# A fitted model's guesses for known or invented materials (not first-principles results)

According to ML-r2SCAN meta-GGA, monoclinic Dy2Os2Sn (C2/c) has a square root of the mean-square Fermi velocity of 2.70 ×10⁵ m/s.
At the ML-r2SCAN+rVV10 level, cubic SrAu4Bi (F-43m) shows a square root of the mean-square Fermi velocity of 5.86 ×10⁵ m/s.